The following values are all machine-learning estimates of the named functional's results, rather than calculations or measurements. Some random noise has been added.

The short answer is that the estimated DFT-HSE06 association energy for neutral pair from neutral constituents (positive = bound) for the bismuth–boron complex (Bi_Ge–B_i) in zinc-blende SiGe (modeled as an ordered alloy) is about 0.6 eV.
The table lists the estimated DFT-r2SCAN segregation energy per dopant atom for the Al_i defect at the plane of contact between HfGe2 and Si(110) (remark: an idealized interface) as -2.8 eV.
Applied to the Mn–Pt complex ($\mathrm{Mn_{i}}$–$\mathrm{Pt_{Cd}}$) in CdTe, estimated DFT-HSE06 gives the E$_{bind}$ (positive if bound) for neutral pair from neutral constituents as 1.73 eV.
Density functional theory with estimated r2SCAN+rVV10 puts the relaxed work of adhesion for Li3PO4(110) (lithiophosphate structure) coated with CuAu(101), with an amount of Al equivalent to 2/3 ML at the boundary (remark: this method failed a lab check: a work of adhesion's change between two substrates) at about 0.58 J m⁻².
The estimated DFT-HSE06 value of the complex binding energy for neutral pair from neutral constituents (positive if bound) for a silicon-for-antimony substitution adjacent to the cobalt interstitial in gallium antimonide is about 0.90 eV.
For one B atom in place of a host Ge atom at the plane of contact between amorphous PrYO3 and Ge(100) (remark: an idealized interface; a learned potential made the glass), the solute segregation energy (energy with the dopant at its preferred interface site less that with it in the semiconductor) at the estimated DFT-r2SCAN level of theory is -2.4 eV.
Using estimated r2SCAN+rVV10, we find that the relaxed separation work for Co(0001)/TiC(110) (rock salt structure) with 1.3e15 atoms/cm² of H between film and substrate (remark: this method has passed no lab check, and failed one on pairs that react) is about 2.7 J m⁻².
The estimated DFT-r2SCAN prediction for the segregation energy per dopant atom of the Tl/Si(100) heterointerface hosting interstitial Au (remark: an idealized interface) is -2.7 eV.
If estimated DFT-r2SCAN is used for the Nb interstitial at the interface of Os on Si(111) (remark: an idealized interface), the resulting dopant segregation energy (positive if the dopant prefers the semiconductor interior to every interface site) is -2.3 eV.
The value we adopt for the estimated DFT-HSE06 pairing energy (isolated defects minus complex) for neutral defects of the aluminum-boron pair (Al(Si)–B(i)) in Si is 1.8 eV.
We consider Al(001)/HfC(110) (rock salt structure) with 4.4 atoms/nm² of H between film and substrate (remark: not checked against measurements), for which the estimated DFT-r2SCAN impurity-modified work of separation is about 2.45 J m⁻².
Turning to Mo2N(001) (anti-anatase structure) coated with Cu(111), with an amount of B equivalent to 0.20 ML at the boundary (remark: this method has passed no lab check, and failed one on pairs that react), the estimated r2SCAN+rVV10 relaxed work of separation (cost per unit area of detaching the film, with the impurity on the more favourable face) amounts to 3.1 J m⁻².
The estimated DFT-HSE06 value of the Eb for neutral pair from neutral constituents (positive if bound) for a fluorine–hydrogen defect pair (F_Ge–Hᵢ) in zincblende SiGe (ordered alloy) is 2.6 eV.
Estimated DFT-HSE06 predicts the binding energy of the complex (neutral defects, positive if bound) for nickel in an interstitial position paired with strontium-site tungsten (Ni_i–W_Sr) in tetragonal strontium titanium trioxide (No. 140) to be 1.89 eV.
